Predictions of a model fitted to DFT for known or invented materials (not simulated directly).

Q: What does ML-r²SCAN give for monoclinic Cs3Na10Ag2At3H12 in Pc (remark: without LO-TO splitting)?
A: The top zone-centre optical mode is 1355 cm-1.

Q: What does ML-r²SCAN give for monoclinic YNbO4 in C2/c (remark: without LO-TO splitting)?
A: The top zone-centre optical mode is 804 cm-1.

Task: estimate the ML-r2SCAN+U result for orthorhombic Ba2CoInO5 in Cmc2_1 (remark: without LO-TO splitting).
Answer: top zone-centre optical mode 651 cm-1

Task: estimate the ML-r²SCAN result for orthorhombic Eu(OH)At in Pnma (remark: without LO-TO splitting).
Answer: top zone-centre optical mode 2712 cm-1

Q: What does ML-r2SCAN+U give for orthorhombic Al2TiO5 in Cmcm (remark: without LO-TO splitting)?
A: The top zone-centre optical mode is 885 cm-1.

Task: estimate the ML-r2SCAN+U result for orthorhombic LaTiO3 in Pnma (remark: without LO-TO splitting).
Answer: top zone-centre optical mode 650 cm-1

Task: estimate the ML-r2SCANh result for orthorhombic K2TiZn6PbO11 in P2_12_12_1 (remark: without LO-TO splitting).
Answer: top zone-centre optical mode 741 cm-1

Task: estimate the ML-r²SCAN result for orthorhombic HfTiO4 in P2_12_12_1 (remark: without LO-TO splitting).
Answer: top zone-centre optical mode 817 cm-1

Task: estimate the ML-r2SCAN+U result for triclinic Sr13Cu10Ni3O21 in P-1 (remark: without LO-TO splitting).
Answer: top zone-centre optical mode 714 cm-1

Q: What does ML-r²SCAN give for La2ThSe5 in Pnma (remark: without LO-TO splitting)?
A: The top zone-centre optical mode is 203 cm-1.

Task: estimate the ML-r2SCAN+rVV10 result for orthorhombic AlGa14Cu3Se16S8 in Pmm2 (remark: without LO-TO splitting).
Answer: top zone-centre optical mode 418 cm-1

Q: What does ML-r²SCAN give for Na2CN2 in R-3 (remark: without LO-TO splitting)?
A: The top zone-centre optical mode is 2067 cm-1.

Task: estimate the ML-r2SCAN+rVV10 result for Si6H16Cl4Cu2N2 in P21/c (remark: without LO-TO splitting).
Answer: top zone-centre optical mode 2570 cm-1

Task: estimate the ML-r2SCAN+U result for monoclinic FeVSi2O6 in P2_1 (remark: without LO-TO splitting).
Answer: top zone-centre optical mode 1069 cm-1

Q: What does ML-r2SCAN+rVV10 give for monoclinic Sr2LaYAg2S6 in P2_1/c (remark: without LO-TO splitting)?
A: The top zone-centre optical mode is 305 cm-1.

Q: What does ML-r2SCAN+U give for monoclinic FrTa(SeO4)2 in C2/c (remark: without LO-TO splitting)?
A: The top zone-centre optical mode is 992 cm-1.

Q: What does ML-r2SCAN+rVV10 give for monoclinic YSb3S6 in P2_1/m (remark: without LO-TO splitting)?
A: The top zone-centre optical mode is 345 cm-1.

Task: estimate the ML-r²SCAN result for monoclinic AlSi5B23 in P2_1/c (remark: without LO-TO splitting).
Answer: top zone-centre optical mode 1050 cm-1

Q: What does ML-r2SCAN+rVV10 give for orthorhombic SnVO3Cl in Pnma (remark: without LO-TO splitting)?
A: The top zone-centre optical mode is 894 cm-1.

Task: estimate the ML-PBEsol+U result for orthorhombic Ca2OsO4 in Pbca (remark: without LO-TO splitting).
Answer: top zone-centre optical mode 715 cm-1

Task: estimate the ML-r²SCAN result for K2NiP2O7 in C2/c (remark: without LO-TO splitting).
Answer: top zone-centre optical mode 1198 cm-1

Task: estimate the ML-PBE0 result for rhombohedral Cr2(SO4)3 in R-3 (remark: without LO-TO splitting).
Answer: top zone-centre optical mode 1297 cm-1

Q: What does ML-r2SCAN+U give for NaCaCrF6 in P321 (remark: without LO-TO splitting)?
A: The top zone-centre optical mode is 582 cm-1.

Q: What does ML-r²SCAN give for tetragonal LaVO4 in I4_1/a (remark: without LO-TO splitting)?
A: The top zone-centre optical mode is 857 cm-1.